{"compound": "LaNa3S6Y2", "space_group": "R-3m", "method": "ML-r²SCAN+rVV10", "predicted derivative of the band gap with respect to ln V [eV]": 2.27}
{"compound": "NbO4Y", "space_group": "P2/c", "method": "ML-DFT-r2SCAN", "predicted derivative of the band gap with respect to ln V [eV]": -0.94}
{"compound": "K2SbTe3Tl", "space_group": "P213", "method": "ML-DFT-r2SCAN", "predicted derivative of the band gap with respect to ln V [eV]": 1.27}
{"compound": "Li14Mn2O9", "space_group": "P4/mbm", "method": "ML-r²SCAN+U", "predicted derivative of the band gap with respect to ln V [eV]": -1.82}
{"compound": "Al2O14P4Sr", "space_group": "P-1", "method": "ML-DFT-r2SCAN", "predicted derivative of the band gap with respect to ln V [eV]": -6.01}
{"compound": "Al3AsNiO17V5", "space_group": "P3m1", "method": "ML-r²SCAN+U", "predicted derivative of the band gap with respect to ln V [eV]": 0.65}
{"compound": "Ba3ZrO5", "space_group": "C2/c", "method": "ML-DFT-r2SCAN", "predicted derivative of the band gap with respect to ln V [eV]": -0.02}
{"compound": "Cl4Mg3O", "space_group": "P213", "method": "ML-DFT-r2SCAN", "predicted derivative of the band gap with respect to ln V [eV]": -5.68}
{"compound": "C13H9BrO", "space_group": "P-1", "method": "ML-r²SCAN+rVV10", "predicted derivative of the band gap with respect to ln V [eV]": 1.37}
{"compound": "H5MnNa3", "space_group": "I4/mcm", "method": "ML-DFT-r2SCAN", "predicted derivative of the band gap with respect to ln V [eV]": 1.20}
{"compound": "H5N3O4Si3", "space_group": "Cc", "method": "ML-r²SCAN+rVV10", "predicted derivative of the band gap with respect to ln V [eV]": -2.83}
{"compound": "GaIr2Mn2SbTi2", "space_group": "C222", "method": "ML-DFT-r2SCAN", "predicted derivative of the band gap with respect to ln V [eV]": 0.82}
{"compound": "Zn2CdNi2H5Br5", "space_group": "Cc", "method": "ML-r²SCAN+rVV10", "predicted derivative of the band gap with respect to ln V [eV]": 1.05}
{"compound": "CoO7P2Sr", "space_group": "P21/c", "method": "ML-r²SCAN+U", "predicted derivative of the band gap with respect to ln V [eV]": 0.70}
{"compound": "AlS5SbSr2", "space_group": "Cmc21", "method": "ML-DFT-r2SCAN", "predicted derivative of the band gap with respect to ln V [eV]": 0.99}
{"compound": "BiCd3KTe6Zn", "space_group": "Pc", "method": "ML-r²SCAN+rVV10", "predicted derivative of the band gap with respect to ln V [eV]": -0.17}
{"compound": "Al6FeNb3O18", "space_group": "P1", "method": "ML-r²SCAN+U", "predicted derivative of the band gap with respect to ln V [eV]": -0.82}
{"compound": "Rb6Ca2CdP4", "space_group": "P21", "method": "ML-r²SCAN+rVV10", "predicted derivative of the band gap with respect to ln V [eV]": -3.07}
{"compound": "F12Ni2PtSn3", "space_group": "Pmmn", "method": "ML-r²SCAN+U", "predicted derivative of the band gap with respect to ln V [eV]": 2.18}
{"compound": "F20K6NaRuTa2", "space_group": "P21/c", "method": "ML-DFT-r2SCAN", "predicted derivative of the band gap with respect to ln V [eV]": 0.23}
{"compound": "Ta2FeZnSn2", "space_group": "I-42d", "method": "ML-DFT-r2SCAN", "predicted derivative of the band gap with respect to ln V [eV]": -0.54}
{"compound": "Sc3CrO6", "space_group": "R-3", "method": "ML-DFT-r2SCAN", "predicted derivative of the band gap with respect to ln V [eV]": -1.07}
{"compound": "Ge6InLaMo3Pr2S27", "space_group": "P-1", "method": "ML-r²SCAN+rVV10", "remark": "4f levels left out", "predicted derivative of the band gap with respect to ln V [eV]": 0.61}
{"compound": "BaF2N3NbRa2", "space_group": "P21/c", "method": "ML-DFT-r2SCAN", "predicted derivative of the band gap with respect to ln V [eV]": -1.50}
{"compound": "SrBiCuSeO2", "space_group": "Cmcm", "method": "ML-r²SCAN+rVV10", "predicted derivative of the band gap with respect to ln V [eV]": -3.47}
{"compound": "AlO7P2Rb", "space_group": "P21/c", "method": "ML-DFT-r2SCAN", "predicted derivative of the band gap with respect to ln V [eV]": -5.43}
{"compound": "Al2O5Re", "space_group": "I4/m", "method": "ML-DFT-r2SCAN", "predicted derivative of the band gap with respect to ln V [eV]": 0.39}
{"compound": "FeCu2PNO8", "space_group": "Cmcm", "method": "ML-r²SCAN+U+rVV10", "predicted derivative of the band gap with respect to ln V [eV]": 0.49}
{"compound": "Gd2O4Sn", "space_group": "Cmcm", "method": "ML-DFT-r2SCAN", "predicted derivative of the band gap with respect to ln V [eV]": 3.94}
{"compound": "AsCdPSn", "space_group": "I212121", "method": "ML-r²SCAN+rVV10", "predicted derivative of the band gap with respect to ln V [eV]": -4.75}